formula; symmetry; functional; ε_s
magnesium dichloride; Pbcm, No. 57; ML-r²SCAN+U+rVV10 and HSE06; 5.89
Ba2F5LaN2O2Si2; I-4, No. 82; ML-r²SCAN and HSE06; 12.8
IrO7P2; P-1, No. 2; ML-r²SCAN and HSE06; 6.37
O6VY3; Ibca, No. 73; ML-r²SCAN+U, with HSE06's ε∞; 13.4
C32H24N2O8Rh2; C2/m, No. 12; ML-r²SCAN+U and HSE06; 4.02
Sc2MgIrO6; P21/c; ML-r²SCAN and HSE06; 18.3
BaCu2O2; I41/amd; ML-DFT (r2SCAN); 14.7
ordered Sn0.75Ge0.25PtSe4; P-3, No. 147; ML-r²SCANh; 15.1
O6PrTa3; P6_322, No. 182; ML-r²SCANh; 12.4
CaOSSr; P-1, No. 2; ML-DFT (r2SCAN); 11.6
NaZrF5; P21/c; ML-PBE0; 8.5
Cl6GaTl; P-1, No. 2; ML-r²SCAN and r²SCAN+rVV10; 7.1
AcSSeTl; R3m, No. 160; ML-DFT (r2SCAN); 19.0
InK2LiP2; Ibam, No. 72; ML-r²SCAN and r²SCAN+rVV10; 11.3
MgTeO4; F-43m; ML-hybrid DFT (HSE06); 3.72
AlCScTe; P4_1, No. 76; ML-DFT (r2SCAN); 17.3